## ScSbO3 (space group No. 148)
ML-r²SCAN+rVV10 results
electron effective mass: 1.30 m_e